# Machine-learning estimates for possibly hypothetical materials

Ti3Co4Pd9Pt12 (space group No. 147) by ML-r2SCAN meta-GGA -> elastic tensor component C13 162 GPa
PdH2S2 (space group No. 12) by ML-r2SCAN+rVV10 shifted to the HSE06 gap -> double refraction for 589 nm light 1.36
YNbPt2Sb2 (space group No. 31) by ML-r2SCAN meta-GGA -> Young's modulus E 144 GPa
Al(SeO4)F (space group No. 2), at 300 K by ML-r2SCAN meta-GGA -> cutoff frequency for 50% of the phonon heat transport 76.4 1/cm
TiVAu6 (space group No. 123) by ML-r2SCAN meta-GGA -> inverse volume compressibility 152 GPa
Sm4CO3 (space group No. 65) by ML-r2SCAN meta-GGA -> absorptive part of the interband relative permittivity at 1.5 eV 2.22
Li4Y7Co7B3C12 (space group No. 5) by ML-r2SCAN meta-GGA -> longitudinal sound velocity 6.38 km s⁻¹
RhTe (10-10)/RbPrSe2 (0001) by ML-r2SCAN+rVV10 -> interfacial dipole energy 2.65 eV
VRh2Pt8 (space group C2/m) by ML-r2SCAN meta-GGA -> crystal density 18.7 g cm⁻³
Y2PdO4S (space group No. 57) by ML-HSE06 hybrid DFT -> predicted minimum direct energy gap 1.94 eV
YB7O12 (space group No. 4) by ML-HSE06 hybrid DFT -> predicted minimum direct energy gap 7.75 eV
ordered Cd0.5Zn0.5Se (space group No. 160), selenium self-interstitial, in the growth that favours it most by ML-r2SCAN+rVV10 with HSE06 band edges (remark: further charges may be stable) -> formation energy at the VBM for charge state +2 1.44 eV
V2ScNiIr2Al2 (space group P-4m2) by ML-r2SCAN meta-GGA -> mean-field estimate of the ordering temperature 352 K
Ti2Pd7 (space group No. 69), neutral palladium vacancy, Pd-rich by ML-r2SCAN meta-GGA -> ΔM_net 0.01 μ_B
CoSi2 (110)/InPO4 (112) interface by ML-r2SCAN+rVV10 with HSE06 band edges (remark: this method failed a lab check) -> φ_Bp 3.29 eV
VCu3 (space group No. 139) by ML-r2SCAN meta-GGA -> phonon free energy at 100 K 30.9 meV per atom